ML-r2SCAN with HSE06's shift gives HfO2-TiO2-TeO2 glass (35 mol% TiO2 and 4 mol% TeO2, balance HfO2) (remark: a learned potential made the glass; this method failed a lab check) a predicted Eg (Tauc) of 4.17 eV.
ML-r2SCAN+rVV10 with HSE06 band edges predicts that the CaZrO3(001)/SrO2(001) interface has a VBO (CaZrO3 − SrO2) of -0.54 eV.